Estimated by a model fitted to DFT

{"formula": "cubic Bi2Sn2O7(110)/orthorhombic Rh2O3(001) interface", "xc": "ML-estimated r²SCAN+rVV10", "ideal work of separation [J m⁻²]": 1.17}
{"formula": "hexagonal Hf(10-10)/hexagonal Ti(0001) interface", "xc": "ML-estimated r²SCAN+rVV10", "ideal work of separation [J m⁻²]": 4.02}